ML-HSE06 with spin–orbit coupling predicts that Si0.8125Ge0.15625Sn0.03125/Si0.96875Sn0.03125 on GaP(001) (remark: this method failed a lab check) has a conduction band offset (Si0.96875Sn0.03125 relative to Si0.8125Ge0.15625Sn0.03125) of -0.1 eV. ML-HSE06 with spin–orbit coupling predicts that the AlAs0.25P0.75–Hg0.3125Zn0.6875S0.5625Se0.4375 heterointerface, (001) orientation, at the in-plane lattice constant of InP (remark: this method failed a lab check) has a conduction band offset (Hg0.3125Zn0.6875S0.5625Se0.4375 relative to AlAs0.25P0.75) of -0.4 eV. ML-HSE06 with spin–orbit coupling predicts that ZnSe/Zn0.5625Mg0.4375S0.3125Se0.6875 on InP(001) (remark: this method failed a lab check) has a conduction band offset (Zn0.5625Mg0.4375S0.3125Se0.6875 relative to ZnSe) of 0.2 eV. ML-HSE06 with spin–orbit coupling predicts that In0.1875Al0.0625Ga0.75As/Al0.6875Ga0.3125As on InP(001) (remark: this method failed a lab check) has a conduction band offset (Al0.6875Ga0.3125As relative to In0.1875Al0.0625Ga0.75As) of 0.6 eV.